Surrogate-model predictions

With surrogate HSE06, we obtain for a nearest-neighbor pair of tungsten in place of one zirconium atom and calcium replacing a zirconium atom in monoclinic ZrO2 in P21/c a binding energy (positive if they attract) (Ca_Zr(-2) + W_Zr(0) → Ca_Zr–W_Zr(-2)) of 0.15 eV.

With ML-predicted HSE06, we obtain for Cl on P's site next to Sb on Ga's site in zinc-blende GaP a pair binding energy (Cl_P(+2) + Sb_Ga(0) → Cl_P–Sb_Ga(+2)) of 0.92 eV.

Calculations on Sc atom at an interstitial site with charge +3 in α-Al2O3 with estimated r2SCAN yield a migration enthalpy of 3.6 eV.

With ML-predicted HSE06, we obtain for substitutional Zr on the Y site and Na at a site normally held by Y on neighbouring sites in C-type Y2O3 (remark: shallow levels aren't counted) a ε(-1/-2) above the valence band maximum of 5.59 eV.